A fitted model's guesses (not simulated directly):

Calculations on YRu5 in P4/nbm with ML-r2SCAN meta-GGA yield a bulk modulus of 213 GPa.

Calculations on Ga2 Na1 Pt1 Sr1 in I-42m with ML-r2SCAN meta-GGA yield a bulk modulus of 48 GPa.